Properties predicted by machine learning for possibly hypothetical materials (not calculations)

compound; space group; system; method; remark; result
trigonal GaSnTaO₆; No. 163; gallium vacancy (v_Ga) diffusion, ion charge: 2, path: the easiest; ML-HSE06 on a learned potential's paths; -; migration barrier 2.64 eV
orthorhombic BiNb₂O₆F; No. 74; -; ML-r2SCAN meta-GGA; -; effective mass of electrons 0.81 m₀
rhombohedral La₃UTe₃; No. 161; -; ML-r2SCAN+rVV10; -; ΔH_f -1.41 eV atom⁻¹
Zn₀.₂₅Cd₀.₇₅S₀.₅Se₀.₅/Al₀.₅In₀.₅As interface, pseudomorphic on GaAs(001); -; -; ML-HSE06 with spin–orbit coupling; this method failed a lab check; valence band offset ΔE_v (positive if lower in In₀.₅Al₀.₅As) -0.91 eV
cubic ZnY₂O₄; No. 227; temperature: 300; ML-r2SCAN meta-GGA; -; direction-averaged phonon thermal conductivity of the isotopically pure crystal at 300 K from the Boltzmann transport equation with r2SCAN 7.7 W/m·K
monoclinic BiScO₃; -; chlorine substitutional on oxygen; ML-r2SCAN with HSE06 band edges; further charges may be stable; (0/1+) thermodynamic transition level above the valence band edge 3.48 eV
BaF4; R-3m; N on Ba's site; ML-DD-RSH-CAM; further charges may be stable; (1-/0) thermodynamic transition level above the valence band edge 4.50 eV
amorphous 71WO₃–20P₂O₅–9Y₂O₃ (mol%); -; -; ML-r2SCAN+rVV10; a learned potential made the glass; mass density ρ_m 4.66 g/cm³
rhombohedral ordered ZnSe₀.₈S₀.₂; No. 160; thulium substitutional on zinc; ML-r2SCAN with HSE06 band edges; "further charges may be stable; 4f levels left out"; (0/1+) thermodynamic transition level above the valence band edge 2.43 eV
rhombohedral Ba₂RhTaO₆; No. 148; -; ML-HSE06 hybrid DFT; -; clamped-ion dielectric permittivity ε(∞) 5.28
ilmenite-type ZnTiO₃(101̄4)–Ir(001) interface; -; -; ML-r2SCAN+rVV10 with HSE06 band edges; -; Schottky barrier to the conduction band 1.84 eV
rock salt-type TiC(001)–Ir(001) interface; -; -; ML-r2SCAN+rVV10; this method failed a lab check; reversible work per unit area to separate the interface into two free surfaces 4.06 J m-2
Ga₀.₆₈₇₅In₀.₃₁₂₅As/AlAs interface, pseudomorphic on InAs(110); -; -; ML-HSE06 with spin–orbit coupling; this method failed a lab check; conduction band offset ΔE_c (positive if lower in In₀.₃₁₂₅Ga₀.₆₈₇₅As) 0.90 eV
cubic Ca₂InSbO₆; No. 225; -; ML-r2SCAN meta-GGA; -; hole eff. mass 1.79 m₀
a-ZrO₂ covered by crystalline MoNbN₂; -; -; ML-r2SCAN meta-GGA; a learned potential made the glass; unrelaxed work of separation 2.32 J m-2
Cs2NaFeH6; Fm-3m; (111) surface, from the bulk band edges; ML-HSE06 hybrid DFT; -; ionisation energy 3.42 eV
orthorhombic Ra₂La₂O₅(100); No. 64; -; ML-r2SCAN meta-GGA; -; ionisation energy 2.97 eV
TiAl3 on InP(001); -; -; ML-r2SCAN with HSE06 band edges; this method failed a lab check; Schottky barrier to the conduction band 0.22 eV
cubic YHf₂Al; No. 225; -; ML-r2SCAN meta-GGA; -; resistivity ρ at 300 K 69 uOhm cm
monoclinic LiGaTeS; No. 9; -; ML-r2SCAN meta-GGA; -; electronic contribution to the dielectric constant from r2SCAN 5.74
rhombohedral CaCN₂(011̄2)/rhombohedral LiTaO₃(112̄0) stack; -; -; ML-r2SCAN+rVV10 with HSE06 band edges; -; valence band offset ΔE_v (positive if lower in LiTaO₃) 1.94 eV
amorphous Y66Al34 oxide; -; -; ML-r2SCAN+rVV10; a learned potential made the glass; Young's modulus E 117 GPa
cubic Hf₂Pd; No. 227; -; ML-r2SCAN meta-GGA; -; resistivity ρ at 300 K 165 uOhm cm
Al(Hg) alloy at 550 K; -; -; ML-r2SCAN meta-GGA; -; grain boundary segregation free energy -0.44 eV
tetragonal Ba₂CoCu₂Ag₅; No. 115; -; ML-r2SCAN meta-GGA; -; unscreened plasma frequency 2.95 eV
orthorhombic Ca₂MgP₂; No. 36; phosphorus vacancy defect; ML-HSE06 hybrid DFT; further charges may be stable; (0/1+) thermodynamic transition level above the valence band edge 1.94 eV
monoclinic GdInCl₆; No. 5; -; ML-r2SCAN+rVV10; -; hole eff. mass 2.70 m₀
MgTaNbO6; P-31c; -; ML-r2SCAN meta-GGA; -; ε_s 27.6
paratellurite-type TeO₂(100)–Ta(110) interface; -; -; ML-r2SCAN+rVV10 with HSE06 band edges; -; Schottky barrier to the conduction band 1.76 eV
orthorhombic Ir₇Cu₂Ga₃(100); No. 71; -; ML-r2SCAN meta-GGA; -; surface energy γ 1.94 J m-2
IrSn₂ on Si(110); -; -; ML-r2SCAN with HSE06 band edges; this method failed a lab check; Schottky barrier to the conduction band 0.67 eV
monoclinic ScY₃Se₆(013); No. 11; from the bulk band edges; ML-r2SCAN meta-GGA; -; ionisation energy 5.81 eV